# Estimates from a network trained on simulations for materials that may not exist (not first-principles results)

Ba3RuO5 in C2/c; ML-HSE; ΔH_f -2.21 eV atom⁻¹
NbMn2Al5 in I4/mmm; ML-r²SCAN; shear modulus μ 94 GPa
Bi2O3 (bismuth(III) oxide) in Cmmm, interstitial O (O_i), at the chemical potential limit most favorable to the defect; ML-r²SCAN with HSE06 band edges (remark: further charges may be stable); defect formation energy at mid-gap 0.81 eV
Ca2SiGe2 in P4/mbm, Ca vacancy migration, path: the easiest; ML-r²SCAN on a learned potential's paths; diffusion barrier 1.02 eV
Be2Si2As3Sb in C2, Al replacing Be (Al_Be); ML-r²SCAN with HSE06 band edges (remark: further charges may be stable); donor level (+/0) above E_v 1.21 eV
(101) Hg2SiO4 surface in Pnma, from the bulk band edges; ML-HSE; ionization potential 7.49 eV
TaN/AlSb(001) Schottky junction; ML-r²SCAN; interfacial energy γ -0.82 J/m²
YLuO4 in C2/c; ML-r²SCAN; high-frequency dielectric constant 3.99
CuCsSiS3 in C2/m; ML-r²SCAN; K_0 14.1 GPa
(110) GaPt surface in Pm-3m; ML-r²SCAN; E_surf 0.72 J/m²
(100) RhZn20Al3Ti8 surface in I4/mmm; ML-RPBE; adsorption energy of OH calculated with the RPBE functional -1.51 eV
NiSb2/β-Ga2O3(100) Schottky junction; ML-r²SCAN with HSE06 band edges (remark: this method failed a lab check); n-type SBH 0.85 eV
U2NaCs3Te6 in C2/m; ML-HSE; predicted band gap E_g 1.78 eV
LaRu2/6H-SiC(0001) Schottky junction; ML-r²SCAN with HSE06 band edges (remark: this method failed a lab check); n-type SBH 0.92 eV
(101) ZnNi6Fe3 surface in P2_1/m; ML-r²SCAN; E_surf 2.34 J/m²
junction between In0.9375Ga0.0625As0.6875P0.3125 and In0.4375Al0.5625As0.25Sb0.75 (substrate: InP(001)); ML-HSE06 + spin-orbit coupling (remark: this method failed a lab check); VBO (first layer relative to the second layer) -0.62 eV
amorphous Y73B21Si6 oxynitride with 22% N; ML-r²SCAN+rVV10 (remark: a learned potential made the glass); ρ 4.65 g/cc
IrO2(100)/La2O2S(01-11) interface; ML-r²SCAN+rVV10 with HSE06 band edges (remark: this method failed a lab check); n-type SBH 2.58 eV
(001) TiGe surface in Pnma; ML-r²SCAN+rVV10; work function Φ 4.14 eV
junction between KTaO3 and LaGa0.75Sc0.25O3 (substrate: Y0.5Bi0.5LuO3(001)); an ML model of a dielectric-dependent hybrid + spin-orbit coupling (remark: this method failed a lab check); CBO (second layer relative to the first layer) 2.44 eV
CoFe3CeGe in P3m1; ML-r²SCAN+rVV10; shear modulus μ 53 GPa
SnAlCa in P6_3/mmc; ML-r²SCAN; predicted band gap E_g 0.00 eV
amorphous Co36Al32B6P26; ML-r²SCAN (remark: a learned potential made the glass; the modulus is about 15% above a fully relaxed glass's); Young's modulus of elasticity 156 GPa
Li4OF2 in R-3m, (01-18) surface; ML-r²SCAN; ionization potential 4.50 eV
amorphous Zr0.78Hf0.08Si0.07Al0.07O1.605N0.24; ML-r²SCAN+rVV10 (remark: a learned potential made the glass); Young's modulus of elasticity 141 GPa
AgCd2N in P-1; ML-r²SCAN; predicted band gap E_g 0.00 eV
Sc2Pt on GaN(000-1); ML-r²SCAN; interfacial energy γ -0.51 J/m²
Bi2Ba5OS in P4/mmm; ML-r²SCAN+rVV10; conduction-band effective mass 0.276 m₀
SrLaY3Ge3O13 in P63; ML-HSE; predicted band gap E_g 5.70 eV
ScZr on amorphous HfO2; ML-r²SCAN (remark: a learned potential made the glass; this method failed a lab check); effective gate work function φ_m,eff 3.39 eV
CoAl(100)/InSb(110) interface; ML-r²SCAN+rVV10 with HSE06 band edges (remark: this method failed a lab check); n-type SBH -0.16 eV
Nb5Se4(110) on top of Cu(111), lattice match 3; ML-r²SCAN+rVV10 (remark: this method failed a lab check); work of separation 1.56 J/m²